Machine-learning estimates, not calculations

bixbyite In2O3, manganese at an indium site next to tungsten on the indium site
functional: surrogate HSE06
binding energy (positive if they attract) (Mn_In(+1) + W_In(+3) → Mn_In–W_In(+4)): -0.75 eV

monoclinic ZrO2, complex of one P atom in place of a host Zr atom and substitutional P on the Zr site at nearest-neighbour separation
functional: estimated HSE06
defect-pair binding energy for P_Zr(-1) + P_Zr(-1) → P_Zr–P_Zr(-2): 1.05 eV

4H-SiC, vacancy of C next to interstitial Ni
functional: ML-estimated HSE06
binding energy (positive if they attract) (between neutral defects): 2.18 eV

zinc-blende InP, aluminum at an indium site paired with a Zn_In substitution
functional: ML-estimated HSE06
binding energy (positive if they attract) (between neutral defects): -0.03 eV

rutile TiO2, first-neighbour pair formed by one Fe atom in an interstitial position and La occupying one Ti site
functional: ML-predicted HSE06
remark: shallow levels aren't counted
location of ε(+1/0) above the valence band edge: 1.98 eV

quartz-type GeO2, La on Ge's site next to N on O's site
functional: estimated HSE06
binding energy of the 0 complex: 1.33 eV

wurtzite AlN (P63mc), Ge_Al-Sn_Al pair
functional: surrogate HSE06
remark: shallow levels aren't counted
ε(+2/0) − E_V: 3.91 eV

In0.5Ga0.5As, with In and Ga in alternate (001) planes (the real alloy is mostly random), substitutional Mn on the In site immediately neighbouring an empty As lattice site
functional: surrogate HSE06
binding energy (Fermi level at the valence band's top): 0.41 eV

Al2O3 (C2/m), mobile interstitial As with charge +3, θ-phase
functional: ML-estimated r2SCAN
rate-limiting migration barrier: 1.41 eV

Ga2O3 (C2/m), P on the O site paired with a O vacancy, q = -1, β-phase
functional: surrogate r2SCAN
long-range migration barrier: 3.72 eV

Y2O3 (Ia-3), interstitially diffusing N [-1], bixbyite
functional: surrogate HSE06
rate-limiting migration barrier: 1.57 eV

α-quartz SiO2 (P3221), complex of nitrogen at an oxygen site and selenium replacing an oxygen atom
functional: surrogate HSE06
remark: shallow levels aren't counted
transition level above valence band (+3/+2): 0.11 eV

C-type Sc2O3, N replacing an O atom next to an extra, interstitial Na atom
functional: surrogate HSE06
binding energy (positive if they attract) (N_O(-1) + Na_i(+1) → N_O–Na_i(0)): 0.48 eV

silicon, Ga on Si's site next to interstitial N
functional: ML-HSE06
binding energy (positive if they attract) (between neutral defects): 1.43 eV

wurtzite GaN, Hf on Ga's site next to Hf on Ga's site
functional: ML-estimated HSE06
binding energy of the complex formed via Hf_Ga(+1) + Hf_Ga(+1) + e⁻ → Hf_Ga–Hf_Ga(+1): -0.17 eV

rhombohedral LaAlO3 (R-3c), Ti on the La sublattice directly beside the K-on-Al substitution
functional: ML-predicted HSE06
remark: shallow levels aren't counted
+2/+1 charge-state transition energy above the VBM: 0.4 eV